Estimated by a model fitted to DFT

{"formula": "bixbyite Sc2O3", "case": "Se on O's site next to Ti on Sc's site", "xc": "surrogate HSE06", "remark": "shallow levels aren't counted", "transition level for +3/+1 relative to the VBM [eV]": 1.35}
{"formula": "α-Al2O3", "case": "Li_Al-C_i pair", "xc": "ML-predicted HSE06", "remark": "shallow levels aren't counted", "ε(-1/-2) above the valence band maximum [eV]": 5.03}
{"formula": "4H-SiC", "case": "Ni_i defect directly beside a single Br atom replacing C", "xc": "ML-HSE06", "remark": "shallow levels aren't counted", "E(+3/+2) − E_VBM [eV]": 1.16}
{"formula": "beta-Si3N4", "case": "single Re atom replacing Si in the first coordination shell of Mg substituting for Si", "xc": "ML-predicted HSE06", "remark": "shallow levels aren't counted", "ε(+1/0) − E_V [eV]": 0.64}
{"formula": "wurtzite GaN", "case": "extra, interstitial gallium atom beside interstitial chromium", "xc": "ML-estimated HSE06", "remark": "shallow levels aren't counted", "transition level above valence band (+1/0) [eV]": 3.06}
{"formula": "monoclinic HfO2", "sg": "P21/c", "case": "complex of an O vacancy and an extra, interstitial Be atom", "xc": "surrogate HSE06", "remark": "shallow levels aren't counted", "transition level for 0/-1 relative to the VBM [eV]": 5.09}
{"formula": "α-quartz SiO2", "case": "single C atom replacing Si with one Li atom in an interstitial position as its nearest neighbour", "xc": "ML-predicted HSE06", "remark": "shallow levels aren't counted", "transition level above valence band (+2/+1) [eV]": 0.06}
{"formula": "wurtzite AlN", "case": "sodium in place of one aluminum atom paired with substitutional tungsten on the aluminum sublattice", "xc": "ML-HSE06", "remark": "shallow levels aren't counted", "-1/-2 charge-state transition energy above the VBM [eV]": 4.9}
{"formula": "diamond cubic Si", "sg": "Fd-3m", "case": "Zn on Si's site next to interstitial Cl", "xc": "surrogate HSE06", "remark": "shallow levels aren't counted", "+1/0 ionization level above the VBM [eV]": 0.2}
{"formula": "hexagonal BN", "case": "nearest-neighbour pair of Lu at a site normally held by B and a single Cl atom replacing N", "xc": "surrogate HSE06", "remark": "shallow levels aren't counted", "transition level above valence band (+2/+1) [eV]": 2.62}
{"formula": "zinc-blende ZnS", "case": "Fe on Zn's site next to Ga on Zn's site", "xc": "surrogate HSE06", "remark": "shallow levels aren't counted", "0/-1 thermodynamic level (from VBM) [eV]": 3.19}
{"formula": "monoclinic ZrO2", "case": "Zr on O's site next to interstitial Cu", "xc": "ML-HSE06", "remark": "shallow levels aren't counted", "transition level for -1/-2 relative to the VBM [eV]": 4.91}
{"formula": "α-quartz GeO2", "sg": "P3121", "case": "complex of a Ti_Ge substitution and the Ge vacancy", "xc": "estimated HSE06", "remark": "shallow levels aren't counted", "ε(-2/-4) − E_V [eV]": 4.72}
{"formula": "bixbyite In2O3", "case": "nearest-neighbour configuration of the Be-on-In substitution and substitutional Hf on the In site", "xc": "ML-predicted HSE06", "remark": "shallow levels aren't counted", "transition level above valence band (+1/0) [eV]": 0.82}
{"formula": "orthorhombic Si2N2O", "case": "1NN complex of the N-on-O substitution with a single Na atom replacing Si", "xc": "ML-predicted HSE06", "remark": "shallow levels aren't counted", "transition level above valence band (-3/-4) [eV]": 4.39}
{"formula": "β-Ga2O3", "case": "interstitial Cu next to interstitial F", "xc": "ML-estimated HSE06", "remark": "shallow levels aren't counted", "transition level above valence band (+2/+1) [eV]": 0.56}
{"formula": "CaF2", "sg": "Fm-3m", "case": "phosphorus at a fluorine site paired with interstitial beryllium", "xc": "ML-estimated HSE06", "remark": "shallow levels aren't counted", "transition level above valence band (+6/+4) [eV]": 2.38}
{"formula": "zircon-type ZrSiO4", "case": "nearest-neighbour configuration of N at an interstitial site and N at an interstitial site", "xc": "ML-predicted HSE06", "remark": "shallow levels aren't counted", "transition level above valence band (0/-2) [eV]": 3.97}
{"formula": "2H-WS2", "sg": "P63/mmc", "case": "N_S-Sc_W pair", "xc": "ML-HSE06", "remark": "shallow levels aren't counted", "ε(-2/-3) − E_V [eV]": 1.31}
{"formula": "α-SnO", "case": "nearest-neighbour configuration of Ga occupying one Sn site and Zr occupying one Sn site", "xc": "surrogate HSE06", "remark": "shallow levels aren't counted", "transition level above valence band (+1/0) [eV]": 0.15}
{"formula": "zinc-blende GaAs", "sg": "F-43m", "case": "O_As-Ta_Ga pair", "xc": "ML-HSE06", "remark": "shallow levels aren't counted", "transition level above valence band (0/-1) [eV]": 1.14}
{"formula": "InGaZnO4", "sg": "P2/m", "case": "As substituting for O and one Cd atom in place of a host In atom side by side, an ordered alloy", "xc": "estimated HSE06", "remark": "shallow levels aren't counted", "transition level above valence band (-1/-2) [eV]": 2.72}
{"formula": "rhombohedral LaAlO3", "case": "Ag atom occupying an Al site next to Ti substituting for La", "xc": "ML-HSE06", "remark": "shallow levels aren't counted", "energy of the -1/-2 transition above the valence band top [eV]": 3.58}
{"formula": "HfZrO4", "sg": "Pc", "case": "Si occupying one Hf site immediately neighbouring interstitial Mn, an ordered alloy", "xc": "ML-estimated HSE06", "remark": "shallow levels aren't counted", "+2/+1 level relative to the VBM [eV]": 2.93}